Estimated by a model fitted to DFT

According to estimated r²SCAN+rVV10, a Pt2Ge3(201) (Pnma)/Th(100) (Fm-3m) junction has a work of separation of 2.99 J/m².
According to estimated r²SCAN+rVV10, a Hf2Si(101) (I4/mcm)/CuInSe2(101) (I-42d) junction (remark: this method failed a lab check: work of separation) has a work of separation of 2.21 J/m².
At the estimated r²SCAN+rVV10 level, a Ba3P4(010) (Fdd2)/ZrO2(111) (Fm-3m) junction shows a work of separation of 0.73 J/m².
According to estimated r²SCAN+rVV10, a MnGa(001) (P4/mmm)/Mo3Al2C(100) (P4132) junction has a work of separation of 3.97 J/m².
At the estimated r²SCAN+rVV10 level, a Cu3Au(110) (Pm-3m)/Mo(110) (Im-3m) junction shows a work of separation of 3.66 J/m².
According to estimated r²SCAN+rVV10, a HoRh(110) (Pm-3m)/CuI(10-10) (P63mc) junction (remark: this method failed a lab check: work of separation) has a work of separation of 1.42 J/m².
At the estimated r²SCAN+rVV10 level, a ScAl3(100) (Pm-3m)/Ta2B(101) (I4/mcm) junction shows a work of separation of 4.05 J/m².
According to estimated r²SCAN+rVV10, a Ni(110) (Fm-3m)/KInTe2(100) (I4/mcm) junction (remark: this method failed a lab check: work of separation) has a work of separation of 1.74 J/m².